These calculated values have been blurred a little, so none is exact.

Using approximate hybrid DFT (HSE06), we find that the E_b (neutral defects, energy cost of separating the pair) for a Sb_Si-N_i pair in diamond cubic elemental silicon (Fd-3m, #227) is 1.33 eV.
Applied to a Hf_Al-Si_Al pair in theta-aluminium oxide, approximate hybrid DFT (HSE06) gives the metastable (+1/0) level's depth below the conduction band minimum as about 1.29 eV.
With the approximate hybrid DFT (HSE06) functional, the metastable (0/-1) level's depth below the conduction band minimum for a C_Al-Ga_Al pair in sapphire (aluminium oxide) (remark: C_Al–Ga_Al(-1) has rearranged away from the named sites) works out to about 3.29 eV.
Question: For In0.9375Ga0.0625Sb/In0.625Al0.375Sb on In0.875Ga0.125Sb(001), what is the valence band offset (first layer relative to the second layer) in approximate HSE06 + SOC? Answer: 0.27 eV.
We consider a Σ = 9 (221) grain boundary in Rh with solute S in interstitial void 1, for which the approximate DFT (r2SCAN) segregation energy per point defect is about -1.34 eV.
The approximate hybrid DFT (HSE06) (+1/0) level relative to the valence band maximum for N on O's site next to P on Si's site in ZrSiO4 (I41/amd) is about 1.44 eV.
Entry for a H_i-O_i pair in diamond-cubic germanium (Fd-3m, #227): approximate hybrid DFT (HSE06) E_b (neutral defects, energy cost of separating the pair) = about 0.96 eV.
Within the approximate hybrid DFT (HSE06) approximation, the solute partitioning energy from silicon into Si0.5Ge0.5 for the Si0.5Ge0.5/Si(001) heterostructure with an interfacial Ge or Si atom replaced by Zn (1.69×10¹⁴ per cm²) (remark: the alloy is an ordered stand-in) takes the value about -0.61 eV.
Next is Hf0.8Al0.2O1.16N0.5 on InGaAs2 (remark: a learned potential made the glass; this method failed its lab check), where approximate r2SCAN with hybrid band edges puts the conduction band discontinuity (barrier for electrons) at about 2.64 eV.
In the approximate DFT (r2SCAN) description of silicon-vacancy-assisted migration of silicon-site antimony in 3C-carborundum (net charge 0, unpaired electrons: 1), the highest saddle-point energy for solute jumps is about 4.14 eV.
The approximate hybrid DFT (HSE06) value of the (-1/-2) level's depth below the conduction band minimum for a C_As-v_Ga pair in zinc-blende gallium(III) arsenide (remark: C_As–v_Ga can rearrange into a lower defect) is about 1.11 eV.
